P4/mmm K2PtCl4(100) on Fm-3m Au(110) by ML-r²SCAN+rVV10 (remark: this method failed a lab check) → work of separation 0.50 J/m²